Surrogate-model predictions for materials that may not exist (not calculations):

Calculations on amorphous SiO2/HfO2 with an oxide layer of Te with ML-r²SCAN (remark: a learned potential made the glass; this method failed a lab check; the HfO2 is largely crystalline) yield a V_t shift of -0.913 V.
Calculations on a neutral potassium-site vacancy in KTlInAlTe4 (space group #125) (K-rich conditions) with ML-r²SCAN yield a formation enthalpy of 3.21 eV.
Calculations on RbCdH·H2Cd (space group Cmc21) with ML-r²SCAN yield an optical permittivity ε_opt of 4.59.
With ML-r2SCAN with HSE06 band edges, we obtain for V on Cu's site in Cu2In2TeS3 (space group C2) (remark: further charges may be stable) an E(0/+1) - E_VBM of 1.06 eV.
With ML-HSE06 + SOC, we obtain for the In0.625Ga0.375As/Si0.96875Ge0.03125 heterojunction grown on GaAs(001) (remark: this method failed a lab check) a ΔE_c (second layer relative to the first layer) of -0.10 eV.
Calculations on the Sr-terminated orthorhombic perovskite-type SrHfO3(101)/Cr(110) interface with ML-r2SCAN+rVV10 with HSE06 band edges yield an electron barrier height of 1.87 eV.
With ML-r²SCAN, we obtain for amorphous Si56Sr23Al21 oxynitride with 8% N (remark: a learned potential made the glass) an energy of formation (E_form) of -2.92 eV atom⁻¹.
With ML-r2SCAN+rVV10 with HSE06 band edges, we obtain for the tetragonal AgInSe2(110)/cubic BP(110) interface a ΔE_v (film relative to the substrate) of -0.36 eV.
With ML-r²SCAN, we obtain for Sr2La2O5 (space group #166) an ε_s of 22.7.
Calculations on an oxygen-site vacancy in Zn6SnTa4O18 (space group #166) with ML-HSE (remark: further charges may be stable) yield an E(0/+1) - E_VBM of 3.39 eV.
Calculations on Ru2Ba (space group #164) with ML-r²SCAN yield a formation enthalpy of 0.18 eV atom⁻¹.
With ML-r²SCAN, we obtain for InAsTe3 (space group #12) a bulk elastic modulus of 15.5 GPa.
With ML-r2SCAN+U, we obtain for K3Ca2NiF9 (space group #164) a m_h of 24.0 m₀.
With ML-r²SCAN, we obtain for Cd3MgS4 (space group P-43m) (remark: without LO-TO splitting) a highest Γ-point phonon frequency of 330 cm-1.
With ML-r²SCAN, we obtain for Ca13La10Mg2Cu4Pd10 (space group Immm) a formation enthalpy of -0.44 eV atom⁻¹.
Calculations on amorphous yttrium zinc oxide (Zn/(Y+Zn) = 0.15) with ML-r2SCAN with HSE06's shift (remark: a learned potential made the glass; this method failed a lab check) yield an estimated Tauc optical gap of 4.72 eV.
Calculations on Na2CrH2F8 (space group #12) with ML-HSE yield an optical permittivity ε_opt of 2.07.
Calculations on Cu2PS4 (space group Pmm2) with ML-r²SCAN yield a G of 22.8 GPa.
With ML-r2SCAN with HSE06 band edges, we obtain for a hydrogen interstitial defect in SrCF (space group #12) (growth conditions giving the lowest defect formation energy) (remark: further charges may be stable) a formation energy (E_F = E_g/2) of 0.91 eV.
With ML-r2SCAN with HSE06's shift, we obtain for amorphous Al59Ge27Y14 oxynitride with 47% N (remark: a learned potential made the glass; this method failed a lab check) an estimated Tauc optical gap of 3.99 eV.
With ML-r²SCAN, we obtain for H29C17NO9 (space group Cm) an optical permittivity ε_opt of 2.35.
Calculations on K2TaAsO6 (space group Fm-3m) with ML-r²SCAN yield a bulk elastic modulus of 203 GPa.
With ML-r²SCAN, we obtain for GeRuSiO6 (space group P21/c) an estimated band-gap energy of 0.53 eV.
With ML-r²SCAN, we obtain for the (10-12) surface of ScAlCa2O2 (space group P63/mmc) an electron work function of 2.67 eV.